# Estimates from a network trained on simulations for known or invented materials

With ML-HSE06 with spin–orbit coupling, we obtain for the junction between In0.1875Ga0.8125As0.0625Sb0.9375 and Al0.25In0.75As, strained to InAs (001) (remark: this method failed a lab check) a conduction band lineup (second layer measured from the first layer) of -0.44 eV. With ML-HSE06 with spin–orbit coupling, we obtain for the junction between Ga0.875In0.125P and Al0.9375In0.0625As, strained to GaAs (001) (remark: this method failed a lab check) a conduction band lineup (second layer measured from the first layer) of 0.00 eV. Calculations on the junction between Al0.375In0.625P and ZnSe, strained to GaP0.1875Sb0.8125 (001) with ML-HSE06 with spin–orbit coupling (remark: this method failed a lab check) yield a conduction band lineup (second layer measured from the first layer) of -0.23 eV. Calculations on the junction between Zn0.875Mg0.125Se0.6875Te0.3125 and Al0.6875In0.3125As, strained to InAs0.625P0.375 (001) with ML-HSE06 with spin–orbit coupling (remark: this method failed a lab check) yield a conduction band lineup (second layer measured from the first layer) of 0.07 eV.